| formula | theory | remark | n-type SBH [eV] |
|---|---|---|---|
| V3Pt on β-Ga2O3(-201) | ML-r²SCAN with HSE06 band edges | this method failed a lab check | -0.2 |
| Si(110) with an ErSb overlayer, with Ge segregation | ML-r²SCAN with HSE06 band edges | this method failed a lab check; 4f levels left out | 0.5 |
| ZnTe(001) with a W2B overlayer | ML-r²SCAN with HSE06 band edges | this method failed a lab check | 1.4 |
| Si(111) with a RuAl overlayer, with Te segregation | ML-r²SCAN with HSE06 band edges | this method failed a lab check | 0.5 |
| TaSi2 on ZnO(10-10) | ML-r²SCAN with HSE06 band edges | this method failed a lab check | -0.2 |
| Ge(001) with a TiPt8 overlayer | ML-r²SCAN with HSE06 band edges | this method failed a lab check | 0.6 |
| 4H-SiC(000-1) with a HfGa3 overlayer | ML-r²SCAN with HSE06 band edges | this method failed a lab check | 1.8 |
| VGe2 on ZnO(10-10) | ML-r²SCAN with HSE06 band edges | this method failed a lab check | -0.2 |
| GaN(000-1) with a TiC overlayer | ML-r²SCAN with HSE06 band edges | this method failed a lab check | 0.1 |
| AlGaAs2(110) with a ZrNi2Si2 overlayer | ML-r²SCAN with HSE06 band edges | this method failed a lab check | 0.9 |
| diamond(111) with a PtAl2 overlayer | ML-r²SCAN with HSE06 band edges | this method failed a lab check | 4.5 |
| Si(110) with a Cu2As overlayer | ML-r²SCAN with HSE06 band edges | this method failed a lab check | 0.5 |
| AlGaN2(0001) with a Li overlayer | ML-r²SCAN with HSE06 band edges | this method failed a lab check | 0.7 |
| Si(110) with a WGe2 overlayer | ML-r²SCAN with HSE06 band edges | this method failed a lab check | 0.5 |
| F-terminated diamond(110) with a TaB2 overlayer | ML-r²SCAN with HSE06 band edges | this method failed a lab check | 0.9 |
| diamond(001) with a GdB2 overlayer | ML-r²SCAN with HSE06 band edges | this method failed a lab check; 4f levels left out | 4.2 |
| Si(110) with a Ni4B3 overlayer | ML-r²SCAN with HSE06 band edges | this method failed a lab check | 0.5 |
| InGaP2(001) with a Pd5In3 overlayer | ML-r²SCAN with HSE06 band edges | this method failed a lab check | 0.9 |
| Si(110) with a TiTe overlayer | ML-r²SCAN with HSE06 band edges | this method failed a lab check | 0.4 |
| CdTe(001) with a NbB2 overlayer | ML-r²SCAN with HSE06 band edges | this method failed a lab check | 0.4 |
| GaAs(001) with a ZrCr2 overlayer | ML-r²SCAN with HSE06 band edges | this method failed a lab check | 0.5 |
| GaAs(110) with a Zr2Pd overlayer | ML-r²SCAN with HSE06 band edges | this method failed a lab check | 0.5 |
| Cu2As on InAlAs2(001) | ML-r²SCAN with HSE06 band edges | this method failed a lab check | 0.7 |
| ScRh on ZnSe(001) | ML-r²SCAN with HSE06 band edges | this method failed a lab check | 0.8 |
| AuCu3 on GaAs(001) | ML-r²SCAN with HSE06 band edges | this method failed a lab check | 0.7 |
| HfGa3 on Ge(111) | ML-r²SCAN with HSE06 band edges | this method failed a lab check | 0.6 |
| GaP(001) with a ScNiSi overlayer | ML-r²SCAN with HSE06 band edges | this method failed a lab check | 1.0 |
| TiSi on SiGe(001) | ML-r²SCAN with HSE06 band edges | this method failed a lab check | 0.6 |
| α-Ga2O3(0001) with a HfNi2Ga overlayer | ML-r²SCAN with HSE06 band edges | this method failed a lab check | 0.1 |
| InAs(001) with a ZrH overlayer | ML-r²SCAN with HSE06 band edges | this method failed a lab check | -0.5 |
| TiSi2 on GaN(000-1) | ML-r²SCAN with HSE06 band edges | this method failed a lab check | 0.6 |
| Si(110) with a Fe3Si overlayer, with Be segregation | ML-r²SCAN with HSE06 band edges | this method failed a lab check | 0.5 |